At the ML-r2SCAN+U level, AgMn(SO4)2 in #12 shows a θCW of -13 K.